Estimated by a model fitted to DFT

## BN (F4̄3m), magnesium atom occupying a boron lattice site complexed with copper at an interstitial site
ML-hybrid DFT (HSE06) results
binding energy Eb ((Mg_B-Cuᵢ)⁰ formed from Mg_B⁻ + Cuᵢ⁺, > 0 is attractive): 1.47 eV

## theta-Al₂O₃, selenium atom occupying an oxygen lattice site complexed with beryllium at an interstitial site
estimated hybrid DFT (HSE06) results
binding energy Eb ((Se_O-Beᵢ)²⁺ formed from Se_O⁰ + Beᵢ²⁺, > 0 is attractive): 0.23 eV

## baddeleyite-type HfO₂, boron atom occupying a hafnium lattice site complexed with a copper atom occupying a hafnium lattice site
surrogate hybrid DFT (HSE06) results
remark: shallow levels aren't counted
Ec − ε(-/2-): 4.19 eV

## ZnSe (F-43m), Zr migration by the interstitial mechanism, zinc-blende, charge +4
ML-estimated DFT (r2SCAN) results
migration barrier: 1.67 eV